Estimated by a model fitted to DFT

a WC(112̄0)/ScGe₂(001) stack was studied in estimated r2SCAN+rVV10, where its separation work equals 3.2 J/m^2.